Surrogate-model predictions

According to ML-HSE06, a C atom at an interstitial site beside substitutional W on the Si sublattice in 4H-SiC (remark: shallow levels aren't counted) has an energy of the -1/-2 transition above the valence band top of 3.08 eV.
According to ML-estimated HSE06, Ba substituting for Ce next to Li on the Ce site in ceria (CeO2) (space group Fm-3m) (remark: shallow levels aren't counted) has a -2/-3 thermodynamic level (from VBM) of 1.43 eV.
According to ML-HSE06, the first-neighbour pair formed by the F_i defect and one Cr atom in an interstitial position in bixbyite In2O3 (remark: shallow levels aren't counted) has a thermodynamic charge transition level (+3/+2) from the valence band of 0.08 eV.
At the surrogate HSE06 level, the Mo_Ga-F_i pair in β-Ga2O3 (remark: shallow levels aren't counted) shows a transition level above valence band (+2/+1) of 1.43 eV.
At the estimated HSE06 level, F at an interstitial site with a single Be interstitial as its nearest neighbour in HfZrO4 (space group Pc) (an ordered alloy) (remark: shallow levels aren't counted) shows a location of ε(+1/-1) above the valence band edge of 4.56 eV.
At the ML-estimated HSE06 level, substitutional S on the Si sublattice paired with an extra, interstitial K atom in SiGe, ordered as zinc blende (the real alloy is random) (remark: shallow levels aren't counted) shows a position of the +2/+1 level above the VBM of 0.15 eV.
At the surrogate HSE06 level, the Pt_C-Sn_C pair in cubic diamond (C) (remark: shallow levels aren't counted) shows a +1/0 level relative to the VBM of 1.51 eV.
According to ML-HSE06, an Al vacancy paired with interstitial H in zinc-blende AlAs (space group F-43m) (remark: shallow levels aren't counted) has a position of the +1/0 level above the VBM of 0.21 eV.
At the ML-HSE06 level, one C atom in place of a host Si atom and one Be atom in place of a host Si atom on neighbouring sites in low quartz (SiO2) (remark: shallow levels aren't counted) shows a (0/-1) level measured from the valence band maximum of 2.31 eV.
According to surrogate HSE06, As on Hf's site next to interstitial Co in monoclinic HfO2 (remark: shallow levels aren't counted) has a location of ε(+2/+1) above the valence band edge of 2.84 eV.
According to surrogate HSE06, Be on Al's site next to F on O's site in sapphire (Al2O3) (remark: shallow levels aren't counted) has a 0/-2 level relative to the VBM of 7.96 eV.
According to surrogate HSE06, In on La's site next to interstitial F in rhombohedral LaAlO3 (remark: shallow levels aren't counted) has a ε(+1/0) above the valence band maximum of 0.84 eV.
At the surrogate HSE06 level, substitutional phosphorus on the silicon sublattice next to an extra, interstitial silicon atom in diamond cubic Si (space group Fd-3m) (remark: shallow levels aren't counted) shows a +1/0 level relative to the VBM of 0.44 eV.
At the surrogate HSE06 level, P on N's site next to Sn on Al's site in wurtzite AlN (remark: shallow levels aren't counted) shows a +1/-1 charge-state transition energy above the VBM of 4.35 eV.
According to ML-estimated HSE06, the 1NN complex of one Lu atom in place of a host Ge atom with F at a site normally held by Ge in diamond-cubic Ge (space group Fd-3m) (remark: shallow levels aren't counted) has a thermodynamic 0/-1 level above the valence band of 0.64 eV.
According to estimated HSE06, a complex of a single Y atom replacing Hf and substitutional P on the Hf site at nearest-neighbour separation in hafnon (HfSiO4) (remark: shallow levels aren't counted) has a location of ε(-2/-4) above the valence band edge of 6.19 eV.
At the ML-predicted HSE06 level, Sb on Ga's site next to interstitial K in zinc-blende GaP (space group F-43m) (remark: shallow levels aren't counted) shows a +3/+1 charge-state transition energy above the VBM of 0.82 eV.
According to ML-HSE06, the Cl_i defect directly beside an extra Cu atom between lattice sites in monoclinic ZrO2 (space group P21/c) (remark: shallow levels aren't counted) has a ε(+2/+1) referenced to the valence band edge of 2.37 eV.
At the estimated HSE06 level, the first-neighbour pair formed by Be at a site normally held by Si and a vacant Si site in Si2N2O (space group Cmc21) (remark: shallow levels aren't counted) shows a position of the -1/-2 level above the VBM of 2.76 eV.
At the ML-estimated HSE06 level, chlorine replacing a nitrogen atom paired with titanium replacing a boron atom in bulk hexagonal BN (remark: shallow levels aren't counted) shows a +1/0 charge-state transition energy above the VBM of 4.7 eV.
At the surrogate HSE06 level, a single Y atom replacing La as a nearest neighbour of Be at a site normally held by La in hexagonal La2O3 (space group P-3m1) (remark: shallow levels aren't counted) shows an energy of the +1/-1 transition above the valence band top of 1.1 eV.
At the ML-predicted HSE06 level, a complex of substitutional arsenic on the oxygen sublattice and strontium substituting for magnesium in rock-salt MgO (remark: shallow levels aren't counted) shows a +4/+3 ionization level above the VBM of 0.4 eV.
According to ML-estimated HSE06, the Ca_Ge-Mn_i complex in α-quartz GeO2 (space group P3121) (remark: shallow levels aren't counted) has a (+2/+1) level measured from the valence band maximum of 0.75 eV.
According to ML-HSE06, one Li atom in an interstitial position next to an interstitial H atom in wurtzite ZnO (remark: shallow levels aren't counted) has a +2/0 thermodynamic level (from VBM) of 2.52 eV.
According to ML-estimated HSE06, a single Se atom replacing As and C at a site normally held by Ga on neighbouring sites in zinc-blende GaAs (space group F-43m) (remark: shallow levels aren't counted) has a ε(+2/0) above the valence band maximum of 0.57 eV.
According to surrogate HSE06, a vacant N site next to a N vacancy in beta-Si3N4 (remark: shallow levels aren't counted) has a transition level above valence band (-2/-3) of 5.35 eV.
At the estimated HSE06 level, a Sc atom occupying a Ti site next to a N_i interstitial in tetragonal SrTiO3 (remark: shallow levels aren't counted) shows a ε(+2/+1) referenced to the valence band edge of 0.75 eV.
At the ML-HSE06 level, Al replacing a Sc atom paired with Lu in place of one Sc atom in bixbyite Sc2O3 (remark: shallow levels aren't counted) shows a thermodynamic +1/0 level above the valence band of 0.53 eV.
At the ML-HSE06 level, a potassium atom occupying a tin site paired with a scandium atom occupying a tin site in α-SnO (space group P4/nmm) (remark: shallow levels aren't counted) shows a transition level above valence band (0/-2) of 0.57 eV.
At the estimated HSE06 level, Ca on Zn's site next to Fe on In's site in InGaZnO4 (space group P2/m) (an ordered alloy) (remark: shallow levels aren't counted) shows a location of ε(+1/0) above the valence band edge of 0.42 eV.
According to ML-HSE06, a nitrogen interstitial beside a Sc_Ga substitution in wurtzite GaN (remark: shallow levels aren't counted) has a 0/-1 level, VBM-referenced of 2.44 eV.
According to ML-predicted HSE06, Mg substituting for Ti paired with Sn substituting for Ti in anatase TiO2 (remark: shallow levels aren't counted) has a thermodynamic +1/0 level above the valence band of 0.81 eV.